Task: estimate the ML-r2SCAN result for monoclinic Ba21Ge7Bi2O31 [#15].
Answer: energy separation between the two highest valence bands 0.007 eV